crystal & space group & method & average volume per atom [Å^3/atom] \\
\hline
AcBiO₂Te & No. 63 & ML-r²SCAN+rVV10 & 22.4 \\
SiBRu₃Rh & No. 12 & ML-r²SCAN & 12.3 \\
AgCu₂BP₂O₈(OH)₂ & No. 15 & ML-r²SCAN & 10.21 \\
CeCuI6 & C2/m & ML-r²SCAN+rVV10 & 39.1 \\
SiSb₂Te₁₄Pt₇ & No. 40 & ML-r²SCAN+rVV10 & 27.4 \\
RuMgAg & Cmcm & ML-r²SCAN & 16.1 \\
La₄Ru₃ & No. 12 & ML-r²SCAN & 26.2 \\
Mg₂MnO₄ & No. 91 & ML-HSE06 & 10.20 \\
Fe2CrNi5 & I4/mmm & ML-r²SCAN & 11.1 \\
Zr₆Ta₁₈Mo₄As₇N₂₁ & No. 25 & ML-r²SCAN & 12.6 \\
Sr₂Sc₂Al₁₅ & No. 166 & ML-r²SCAN & 19.5 \\
Mg4CoTaN2 & Amm2 & ML-r²SCAN & 14.2 \\